Learned estimates of DFT results for possibly hypothetical materials.

ML-HSE06 + SOC predicts that In0.0625Al0.3125Ga0.625Sb/In0.5Al0.5As0.9375Sb0.0625 on GaSb(001) (remark: this method failed a lab check) has an electron barrier from the first layer into the second of -0.60 eV.

ML-r²SCAN gives a (0 0 1)-oriented surface of Cs2K2IrO4 (space group C2/m) (from the bulk band edges) an ionization energy of 1.87 eV.

ML-r2SCAN with hybrid band edges predicts that the a-TaO1.82N0.45/GaN interface (remark: a learned potential made the glass; this method failed a lab check) has an electron barrier of 0.81 eV.

ML-r²SCAN gives a (1 1 0)-oriented surface of Mo2N3 (space group P4/ncc) an adsorption energy of NH3 by r2SCAN of -1.16 eV.

ML-r2SCAN+rVV10 predicts that Y6BiAs3Te2 (space group C2/m) has a plasma frequency of 3.55 eV.

ML-r2SCAN+rVV10 predicts that a (1 0 0)-oriented surface of Mg3TeO6 (magnesium orthotellurate) (space group P21/c) has a surface energy of 1.68 J/m2.

ML-r2SCAN with HSE06's shift gives amorphous As73Hf16W11 oxide (remark: a learned potential made the glass; this method failed a lab check) an estimated Tauc gap of 4.34 eV.

ML-r2SCAN+rVV10 predicts that amorphous Ta2O5-ZrO2-SiO2 (42.4 mol% ZrO2 and 6.1 mol% SiO2, balance Ta2O5) (remark: a learned potential made the glass) has a Young's modulus of 99 GPa.